At the ML-r2SCAN level, ScPt₇Ge₂ [I4/mmm] shows an Im ε_inter at ħω = 1.5 eV of 27.
According to ML-r2SCAN, Mg3Zr2Ga2Ag2Pd [R3m] has an Im ε_inter at ħω = 2 eV of 18.
At the ML-r2SCAN level, SrY₃Co₁₁Os₉ [C2/m] shows a ħω_p (intraband, unscreened) of 2.3 eV.
According to ML-r2SCAN, NASICON-type NaZr₂(PO₄)₃ has an effective electron mass in the c direction of 6 m0.
According to ML-r2SCAN+rVV10, amorphous silicon boron potassium oxide (Si₀.₆₄B₀.₃₃K₀.₀₃O₁.₇₉) (remark: a learned potential made the glass) has a mean nearest-neighbour bond distance of 1.63 angstrom.
According to ML-r2SCAN+rVV10, Hf₃Zr₄SnO₁₆ [P2/c] has an atomization energy per atom of 7.4 eV atom⁻¹.
According to ML-r2SCAN+rVV10, Rb₂TiBe₅Te₅Se₃ [P1̄] has an atomic volume of 27 Å^3/atom.
At the ML-r2SCAN level, ZnBaPt₂O₆ [Cmmm] shows a Debye temperature from the mean phonon frequency of 673 K.
At the ML-r2SCAN level, Ca₉Ni₈P₁₂Pd₄ [P4̄3m] shows a volume dependence of the magnetic moment, ∂ln m/∂ln V of 2.8.
At the ML-r2SCAN level, HfTa11C6 [P31m] shows an optical absorption per unit volume of a small spherical particle in water between 400 and 700 nm of 12 μm²/μm³.
At the ML-r2SCAN+U and HSE06 level, Li8MnS6 [P63cm] shows a reflectance R (hν < Eg) of 0.12.
At the ML-r2SCAN shifted to the HSE06 gap + spin-orbit coupling level, K₄UO₅ [I4/m] shows a refractive index nc at 589 nm of 1.8.
At the ML-r2SCAN+rVV10 with HSE06 band edges level, β-Ta₂N(0001) on a hexagonal CdSe(0001)B substrate, lattice match 3 (remark: this method failed a lab check) shows a φBp of 1.6 eV.
According to ML-r2SCAN+rVV10, amorphous Al48B40H12 at 2.191 g/cm³ (remark: a learned potential made the glass; the potential biases the coordination) has a mean coordination number ⟨r⟩ of 6.
At the ML-r2SCAN + spin-orbit coupling level, SrGe₂O₂N₂ [Pbcn] shows a k-linear conduction-band spin-splitting coefficient of 0.000 eV Å.
At the ML-r2SCAN level, Sr2CuAu3As4 [P-4m2] shows a ħω_p (intraband, unscreened) of 4.0 eV.
According to ML-r2SCAN, Ca₃Ge₂O₇ [I4/mmm] has a r2SCAN-calculated gap in the absence of spin-orbit effects of 3.1 eV.
According to ML-r2SCAN shifted to the HSE06 gap + spin-orbit coupling, LuSeI [Pmmn] has a Δn at 589 nm of 0.17.
According to ML-r2SCAN, SiGaO₃ [Pcca] (calculated at 300 K) has a median group velocity vg of the heat carriers of 3.3 km/s.
At the ML-r2SCAN+rVV10 level, the cubic Laves phase YNi₂(111)/hexagonal WC(101̄0) interface shows a work function of the film minus that of the substrate of -2.0 eV.
According to ML-r2SCAN+rVV10, Ca₃H₂O₄ [P4₁2₁2] has an ab-plane hole mass of 8 m0.
According to ML-r2SCAN+rVV10 shifted to the HSE06 gap, CH₅LiO₆P₂ [P2₁/c] has a direct absorption edge (α = 1 μm⁻¹) of 8.5 eV.
At the ML-r2SCAN level, LiSr₄B₃N₆ [Im3̄m] (calculated at 300 K) shows a lattice component of thermal diffusivity of 1.5 mm²/s.
At the ML-r2SCAN+U level, La₂CoTiO₆ [Pm] shows a mean-field ordering temperature of 23 K.